formula & functional & remark & effective work function (EWF) [eV] \\
\hline
Sb/a-Al2O3 stack, with 2 O/nm² at the interface & ML-DFT-r2SCAN & a learned potential made the glass; this method failed a lab check & 4.82 \\
crystalline WTiN2 on amorphous HfSiO4 & ML-DFT-r2SCAN & a learned potential made the glass; this method failed a lab check & 3.99 \\
crystalline IrN/a-Al2O3 stack, with 7 O/nm² at the interface & ML-DFT-r2SCAN & a learned potential made the glass; this method failed a lab check & 6.13 \\
Fe3V/a-ZrO2 stack & ML-DFT-r2SCAN & a learned potential made the glass; this method failed a lab check & 4.17 \\